Properties predicted by machine learning for known or invented materials.

| Crystal | Functional | Remark | Young's modulus [GPa] |
|---|---|---|---|
| amorphous Al55Fe27P18 oxide | ML-r2SCAN+rVV10 | a learned potential made the glass | 108 |